# Neural-network predictions for known or invented materials

Q: What does ML-HSE06 on a learned potential's paths give for lithium vacancy diffusion in tetragonal Li2Rh2OS3 (space group P-4m2) (ion charge: 1, path: the easiest)?
A: The migration barrier is 0.6 eV.